{"formula": "ordered Ba0.5Ca0.5YbDyO4", "sg": "#14", "xc": "ML-r2SCAN and HSE06", "ε_inf": 3.67}
{"formula": "non-crystalline ZrO2-Ta2O5 (molar ratio 71.8:28.2)", "xc": "ML-r2SCAN+rVV10", "remark": "a learned potential made the glass", "Young's modulus [GPa]": 118}
{"formula": "Ca6SiIr6O2", "sg": "Immm", "xc": "ML-r2SCAN meta-GGA", "heat of formation [eV atom⁻¹]": -1.19}
{"formula": "Sr4HfZn2RuO10", "sg": "#36", "case": "neutral zinc vacancy (VZn), Zn-rich growth conditions", "xc": "ML-r2SCAN meta-GGA", "defect formation enthalpy ΔH_f [eV]": 2.44}
{"formula": "Mg3WO6", "sg": "Ia-3", "xc": "ML-HSEsol", "static ε_r": 16.9}
{"formula": "In0.125Ga0.875As/In0.1875Al0.8125As0.6875Sb0.3125 on GaAs(001)", "xc": "ML-HSE06 with spin–orbit coupling", "remark": "this method failed a lab check", "CBO (second layer − the first layer) [eV]": 0.24}
{"formula": "Y2SnS5", "sg": "Pbam", "case": "Sb on Sn's site", "xc": "ML-r2SCAN with HSE06 band edges", "remark": "further charges may be stable", "ε(+1/0) − E_v [eV]": 0.54}
{"formula": "GaAs0.75Sb0.25/Al0.9375Ga0.0625As0.3125Sb0.6875 on InAs0.25P0.75(001)", "xc": "ML-HSE06 with spin–orbit coupling", "remark": "this method failed a lab check", "CBO (second layer − the first layer) [eV]": 0.71}
{"formula": "SrRaCuScO3S", "sg": "#129", "xc": "ML-HSE06 hybrid DFT", "estimated bandgap energy [eV]": 3.07}
{"formula": "Ni(001) on B-ended ScB2(0001) (aluminium diboride structure)", "xc": "ML-r2SCAN+rVV10", "remark": "this method failed a lab check", "reversible work per unit area to separate the interface into two free surfaces [J/m^2]": 5.80}
{"formula": "Sn impurity in Al at T = 850 K", "xc": "ML-r2SCAN meta-GGA", "free energy of solute segregation to grain boundaries [eV]": -0.65}
{"formula": "Ti3Ge(211)", "sg": "#223", "xc": "ML-BEEF-vdW, on RPBE's structures", "ΔE_ads of H* (DFT, BEEF-vdW) [eV]": -1.08}
{"formula": "ScWB3(110)", "sg": "#63", "xc": "ML-r2SCAN meta-GGA", "specific surface energy [J/m^2]": 3.15}
{"formula": "CuN8", "sg": "#191", "xc": "ML-r2SCAN meta-GGA", "heat of formation [eV atom⁻¹]": 0.26}
{"formula": "Ta3Ru8Zn3Sn2(211)", "sg": "#221", "xc": "ML-r2SCAN+rVV10", "vacuum work function [eV]": 4.41}
{"formula": "Bi2Se3(0001) (R-3m) on top of Ba3As2O8(01-12) (R-3m)", "xc": "ML-r2SCAN+rVV10", "remark": "this method failed a lab check", "work per unit area to separate the interface into two free surfaces [J/m^2]": 0.31}
{"formula": "Mo", "sg": "#166", "case": "C as a dilute alloying solute", "xc": "ML-r2SCAN+rVV10", "enthalpy of solution from the pure element [eV]": 1.61}
{"formula": "Ba5Y4GaO7", "sg": "#221", "xc": "ML-r2SCAN+rVV10", "estimated bandgap energy [eV]": 0.00}
{"formula": "Sc6P2Bi", "sg": "P21/c", "xc": "ML-r2SCAN meta-GGA", "Drude plasma energy ħΩ_p [eV]": 1.35}
{"formula": "Rb2Zn2OS2(001)", "sg": "#12", "xc": "ML-r2SCAN meta-GGA", "specific surface energy [J/m^2]": 0.21}
{"formula": "Cs3As4OCl6F7", "sg": "P1", "xc": "ML-HSE06 hybrid DFT", "remark": "without LO-TO splitting", "highest Γ-point phonon frequency [cm⁻¹]": 814}
{"formula": "Na3Pd4Ge4", "sg": "#217", "xc": "ML-r2SCAN meta-GGA", "Drude plasma energy ħΩ_p [eV]": 3.28}
{"formula": "KSmS2(0001) (R-3m) grown on GaS(0001) (P63/mmc)", "xc": "ML-r2SCAN+rVV10 with HSE06 band edges", "remark": "4f levels left out", "VBO (film − the substrate) [eV]": 1.90}
{"formula": "Ca2SiO4", "sg": "#14", "case": "lithium-on-calcium substitution (LiCa)", "xc": "ML-HSE06 hybrid DFT", "remark": "further charges may be stable", "ε(0/-1) − E_v [eV]": 0.77}